Output of a DFT surrogate:

[ML-r2SCAN+rVV10] tetragonal Cd2AuInSe4 (space group I-42m, tetragonal): estimated least direct gap = 0.19 eV
[ML-DFT-HSE06] rhombohedral PbHgTi2O6 (space group R3, rhombohedral): estimated least direct gap = 3.31 eV
[ML-DFT-r2SCAN] orthorhombic Ba2MgWN4 (space group Fddd, orthorhombic): estimated least direct gap = 2.30 eV
[ML-HSE06+D3] rhombohedral Bi2SeS2 (space group R-3m, rhombohedral): estimated least direct gap = 1.33 eV
[ML-DFT-r2SCAN] orthorhombic Bi4O5 (space group Iba2, orthorhombic): estimated least direct gap = 1.34 eV
[ML-DFT-HSE06] hexagonal Bi3CuSiSe7 (space group P6_3, hexagonal): estimated least direct gap = 1.63 eV
[ML-r2SCAN+rVV10] monoclinic CsK(NH2)2 (space group Pm, monoclinic): estimated least direct gap = 2.54 eV
[ML-DFT-HSE06] BaSn2O5 (space group C2/c): estimated least direct gap = 3.24 eV
[ML-DFT-HSE06] tetragonal NbVO5 (space group P4/nmm, tetragonal): estimated least direct gap = 3.19 eV
[ML-r2SCAN+rVV10] triclinic C3H5F5O2S (space group P-1, triclinic): estimated least direct gap = 5.75 eV
[ML-DFT-HSE06] orthorhombic As10H6Au2 (space group Pnma, orthorhombic): estimated least direct gap = 1.39 eV
[ML-r2SCAN+rVV10] rhombohedral YCd3PSe3 (space group R3m, rhombohedral): estimated least direct gap = 1.42 eV
[ML-r2SCAN+rVV10] monoclinic K2UNpS6 (space group P2_1/c, monoclinic): estimated least direct gap = 0.72 eV
[ML-DFT-HSE06] Sn2GeI6 (space group Fddd): estimated least direct gap = 2.39 eV
[ML-DFT-HSE06] tetragonal yttrium oxytelluride (space group I4/mmm, tetragonal): estimated least direct gap = 2.80 eV
[ML-DFT-r2SCAN] triclinic Sr3Hf2SiP6O24 (space group P1, triclinic): estimated least direct gap = 5.67 eV
[ML-HSE06+D3] tetragonal Si(SO3)2 (space group P4_2/m, tetragonal): estimated least direct gap = 6.41 eV
[ML-DFT-HSE06] LiGdP4O12 (space group C2/c): estimated least direct gap = 7.66 eV
[ML-r2SCAN+rVV10] monoclinic CuAlSiTe4 (space group P2_1, monoclinic): estimated least direct gap = 1.27 eV
[ML-DFT-r2SCAN] orthorhombic Na3MoO4H (space group Imm2, orthorhombic): estimated least direct gap = 4.62 eV
[ML-DFT-r2SCAN] orthorhombic Mg2HF3 (space group Amm2, orthorhombic): estimated least direct gap = 6.48 eV
[ML-r2SCAN+U] monoclinic Na2CsCoF6 (space group C2, monoclinic): estimated least direct gap = 2.53 eV
[ML-DFT-HSE06] Mn3NiI8 (space group R-3m): estimated least direct gap = 2.14 eV
[ML-PBE0] Ba3Mg8Mn(PO4)8 (space group P-3): estimated least direct gap = 6.76 eV
[ML-r2SCAN+rVV10] hexagonal rubidium phosphide (space group P6_3cm, hexagonal): estimated least direct gap = 0.42 eV
[ML-r2SCAN+rVV10] WSe4 (space group P21): estimated least direct gap = 0.95 eV
[ML-DFT-r2SCAN] cubic potassium calcium fluoride: estimated least direct gap = 7.33 eV
[ML-DFT-HSE06] monoclinic ZnIn14RuO24 (space group C2, monoclinic): estimated least direct gap = 1.76 eV
[ML-DFT-HSE06] trigonal ZnAlCrS4 (space group P3m1, trigonal): estimated least direct gap = 2.70 eV
[ML-DFT-HSE06] monoclinic Be2Sn3O8 (space group C2/m, monoclinic): estimated least direct gap = 4.14 eV
[ML-DFT-HSE06] KMo3Si2O9 (space group Ama2): estimated least direct gap = 2.24 eV
[ML-r2SCAN+rVV10] triclinic BiAs3Se6 (space group P-1, triclinic): estimated least direct gap = 1.22 eV